Properties predicted by machine learning for known or invented materials (not simulated directly)

Task: estimate the ML-HSE06 with spin–orbit coupling result for the InxGa1−xAs (x = 0.125)/InAs1−xPx (x = 0.8125) heterojunction (substrate: AlAs0.4375P0.5625(110)) (remark: this method failed a lab check).
Answer: band offset CBM(InAs0.1875P0.8125) − CBM(In0.125Ga0.875As) -0.3 eV

Q: What does ML-HSE06 with spin–orbit coupling give for the Al0.125Ga0.875As0.6875Sb0.3125/MgS heterojunction (substrate: GaAs(001)) (remark: this method failed a lab check)?
A: The band offset CBM(MgS) − CBM(Al0.125Ga0.875As0.6875Sb0.3125) is 0.3 eV.

Task: estimate the ML-HSE06 with spin–orbit coupling result for the CdS1−xSex (x = 0.5625)/AlSb heterojunction (substrate: InP(110)) (remark: this method failed a lab check).
Answer: band offset CBM(AlSb) − CBM(CdS0.4375Se0.5625) 0.9 eV

Q: What does ML-HSE06 with spin–orbit coupling give for In0.375Ga0.625As0.75P0.25/AlAs0.125P0.875 on GaP(001) (remark: this method failed a lab check)?
A: The band offset CBM(AlAs0.125P0.875) − CBM(In0.375Ga0.625As0.75P0.25) is -0.2 eV.

Q: What does ML-HSE06 with spin–orbit coupling give for the GaAs/Al0.25Ga0.75As0.375P0.625 heterojunction (substrate: Ge(110)) (remark: this method failed a lab check)?
A: The band offset CBM(Al0.25Ga0.75As0.375P0.625) − CBM(GaAs) is 0.2 eV.

Q: What does ML-HSE06 with spin–orbit coupling give for the InxGa1−xSb (x = 0.125)/ZnxCd1−xSe (x = 0.0625) heterojunction (substrate: In0.75Ga0.25Sb(001)) (remark: this method failed a lab check)?
A: The band offset CBM(Zn0.0625Cd0.9375Se) − CBM(In0.125Ga0.875Sb) is -0.2 eV.

Task: estimate the ML-HSE06 with spin–orbit coupling result for the InxGa1−xAs (x = 0.125)/AlAs1−xPx (x = 0.6875) heterojunction (substrate: In0.5625Al0.4375As(001)) (remark: this method failed a lab check).
Answer: band offset CBM(AlAs0.3125P0.6875) − CBM(In0.125Ga0.875As) 0.2 eV

Q: What does ML-HSE06 with spin–orbit coupling give for the In0.3125Ga0.6875As0.5625Sb0.4375/AlAs1−xPx (x = 0.25) heterojunction (substrate: GaAs(001)) (remark: this method failed a lab check)?
A: The band offset CBM(AlAs0.75P0.25) − CBM(In0.3125Ga0.6875As0.5625Sb0.4375) is 0.0 eV.

Task: estimate the ML-HSE06 with spin–orbit coupling result for the AlP/Si1−xGex (x = 0.03125) heterojunction (substrate: GaP(110)) (remark: this method failed a lab check).
Answer: band offset CBM(Si0.96875Ge0.03125) − CBM(AlP) 0.0 eV

Task: estimate the ML-HSE06 with spin–orbit coupling result for GaAs/Al0.375Ga0.625As0.9375Sb0.0625 on InP(001) (remark: this method failed a lab check).
Answer: band offset CBM(Al0.375Ga0.625As0.9375Sb0.0625) − CBM(GaAs) 0.3 eV

Q: What does ML-HSE06 with spin–orbit coupling give for the GaSb/Al0.125Ga0.875As0.375Sb0.625 heterojunction (substrate: GaSb(001)) (remark: this method failed a lab check)?
A: The band offset CBM(Al0.125Ga0.875As0.375Sb0.625) − CBM(GaSb) is -0.3 eV.

Q: What does ML-HSE06 with spin–orbit coupling give for In0.5Al0.5As0.9375Sb0.0625/Hg0.6875Mg0.3125S on InAs0.5625P0.4375(110) (remark: this method failed a lab check)?
A: The band offset CBM(Hg0.6875Mg0.3125S) − CBM(In0.5Al0.5As0.9375Sb0.0625) is -0.7 eV.

Task: estimate the ML-HSE06 with spin–orbit coupling result for the InxGa1−xAs (x = 0.8125)/InxAl1−xAs (x = 0.5625) heterojunction (substrate: In0.375Al0.625As(001)) (remark: this method failed a lab check).
Answer: band offset CBM(In0.5625Al0.4375As) − CBM(In0.8125Ga0.1875As) 0.6 eV

Q: What does ML-HSE06 with spin–orbit coupling give for the InxGa1−xAs (x = 0.9375)/AlAs heterojunction (substrate: InP(001)) (remark: this method failed a lab check)?
A: The band offset CBM(AlAs) − CBM(In0.9375Ga0.0625As) is 0.8 eV.

Q: What does ML-HSE06 with spin–orbit coupling give for Ge0.9375Sn0.0625/InAs0.25P0.75 on InP(001) (remark: this method failed a lab check)?
A: The band offset CBM(InAs0.25P0.75) − CBM(Ge0.9375Sn0.0625) is 0.1 eV.

Task: estimate the ML-HSE06 with spin–orbit coupling result for In0.3125Ga0.6875As0.8125Sb0.1875/GaP0.3125Sb0.6875 on InP(001) (remark: this method failed a lab check).
Answer: band offset CBM(GaP0.3125Sb0.6875) − CBM(In0.3125Ga0.6875As0.8125Sb0.1875) 0.6 eV

Task: estimate the ML-HSE06 with spin–orbit coupling result for the Ge1−xSnx (x = 0.0625)/GaAs1−xSbx (x = 0.5) heterojunction (substrate: InP(110)) (remark: this method failed a lab check).
Answer: band offset CBM(GaAs0.5Sb0.5) − CBM(Ge0.9375Sn0.0625) 0.5 eV

Q: What does ML-HSE06 with spin–orbit coupling give for the Zn0.1875Mg0.8125S0.5625Se0.4375/In0.375Ga0.625As0.375P0.625 heterojunction (substrate: ZnTe(001)) (remark: this method failed a lab check)?
A: The band offset CBM(In0.375Ga0.625As0.375P0.625) − CBM(Zn0.1875Mg0.8125S0.5625Se0.4375) is -0.8 eV.

Task: estimate the ML-HSE06 with spin–orbit coupling result for the Si1−xGex (x = 0.4375)/Ge1−xSnx (x = 0.0625) heterojunction (substrate: Si0.5Ge0.5(001)) (remark: this method failed a lab check).
Answer: band offset CBM(Ge0.9375Sn0.0625) − CBM(Si0.5625Ge0.4375) 0.2 eV

Task: estimate the ML-HSE06 with spin–orbit coupling result for the InAs1−xPx (x = 0.9375)/Al0.5625Ga0.4375As0.5Sb0.5 heterojunction (substrate: GaSb(110)) (remark: this method failed a lab check).
Answer: band offset CBM(Al0.5625Ga0.4375As0.5Sb0.5) − CBM(InAs0.0625P0.9375) 0.6 eV

Q: What does ML-HSE06 with spin–orbit coupling give for the InxGa1−xAs (x = 0.9375)/In0.125Al0.875As0.625Sb0.375 heterojunction (substrate: InP(001)) (remark: this method failed a lab check)?
A: The band offset CBM(In0.125Al0.875As0.625Sb0.375) − CBM(In0.9375Ga0.0625As) is 1.1 eV.

Q: What does ML-HSE06 with spin–orbit coupling give for In0.1875Al0.0625Ga0.75As/Ge0.9375Sn0.0625 on GaAs0.3125P0.6875(001) (remark: this method failed a lab check)?
A: The band offset CBM(Ge0.9375Sn0.0625) − CBM(In0.1875Al0.0625Ga0.75As) is -0.1 eV.

Q: What does ML-HSE06 with spin–orbit coupling give for the GaAs1−xPx (x = 0.0625)/InxAl1−xAs (x = 0.4375) heterojunction (substrate: In0.125Ga0.875P(110)) (remark: this method failed a lab check)?
A: The band offset CBM(In0.4375Al0.5625As) − CBM(GaAs0.9375P0.0625) is -0.4 eV.

Q: What does ML-HSE06 with spin–orbit coupling give for the InxGa1−xAs (x = 0.5)/Cd0.3125Mg0.6875S0.125Se0.875 heterojunction (substrate: In0.5Al0.5As0.625P0.375(110)) (remark: this method failed a lab check)?
A: The band offset CBM(Cd0.3125Mg0.6875S0.125Se0.875) − CBM(In0.5Ga0.5As) is 0.5 eV.

Task: estimate the ML-HSE06 with spin–orbit coupling result for the InN/GaN heterojunction (substrate: In0.0625Al0.9375N(0001)) (remark: this method failed a lab check).
Answer: band offset CBM(GaN) − CBM(InN) 1.3 eV

Q: What does ML-HSE06 with spin–orbit coupling give for the InP/In0.125Al0.875As0.4375P0.5625 heterojunction (substrate: InP(001)) (remark: this method failed a lab check)?
A: The band offset CBM(In0.125Al0.875As0.4375P0.5625) − CBM(InP) is 0.2 eV.

Q: What does ML-HSE06 with spin–orbit coupling give for CdS/InAs0.1875P0.8125 on InP(001) (remark: this method failed a lab check)?
A: The band offset CBM(InAs0.1875P0.8125) − CBM(CdS) is 0.1 eV.

Task: estimate the ML-HSE06 with spin–orbit coupling result for the InxGa1−xAs (x = 0.1875)/Al0.3125Ga0.6875As0.4375Sb0.5625 heterojunction (substrate: GaAs(001)) (remark: this method failed a lab check).
Answer: band offset CBM(Al0.3125Ga0.6875As0.4375Sb0.5625) − CBM(In0.1875Ga0.8125As) 0.5 eV

Q: What does ML-HSE06 with spin–orbit coupling give for the ZnxCd1−xSe (x = 0.5625)/AlAs1−xSbx (x = 0.5625) heterojunction (substrate: InP(001)) (remark: this method failed a lab check)?
A: The band offset CBM(AlAs0.4375Sb0.5625) − CBM(Zn0.5625Cd0.4375Se) is 0.8 eV.

Task: estimate the ML-HSE06 with spin–orbit coupling result for the ZnxMg1−xS (x = 0.625)/GaAs heterojunction (substrate: InP(001)) (remark: this method failed a lab check).
Answer: band offset CBM(GaAs) − CBM(Zn0.625Mg0.375S) -0.5 eV

Q: What does ML-HSE06 with spin–orbit coupling give for the InxGa1−xSb (x = 0.4375)/InxAl1−xAs (x = 0.75) heterojunction (substrate: InAs(001)) (remark: this method failed a lab check)?
A: The band offset CBM(In0.75Al0.25As) − CBM(In0.4375Ga0.5625Sb) is -0.5 eV.

Task: estimate the ML-HSE06 with spin–orbit coupling result for the AlxGa1−xAs (x = 0.3125)/In0.4375Al0.375Ga0.1875P heterojunction (substrate: GaAs0.875P0.125(001)) (remark: this method failed a lab check).
Answer: band offset CBM(In0.4375Al0.375Ga0.1875P) − CBM(Al0.3125Ga0.6875As) -0.1 eV